Neural-network predictions for possibly hypothetical materials (not first-principles results)

When Ge on P's site in In2AsP (R3m) is calculated with ML-r2SCAN+rVV10 with HSE06 band edges (remark: further charges may be stable), the transition level above valence band (0/-1) is 0.06 eV.